Surrogate-model predictions

formula & case & functional & remark & donor level (+1/0) below E$_c$ [eV] \\
\hline
monoclinic hafnium(IV) oxide & nearest-neighbor $\mathrm{Li_{i}}$–$\mathrm{Si_{Hf}}$ pair & ML-predicted hybrid DFT (HSE06) & shallow levels aren't counted & 1.17 \\